formula & symmetry & theory & permittivity at 633 nm (ε1) \\
\hline
Ba4 Cu15 In4 Ir5 & P4/mmm, tetragonal & ML-r2SCAN & -1.9 \\
Ge1 Ni3 Y3 & C2/m, monoclinic & ML-r2SCAN & -3.4 \\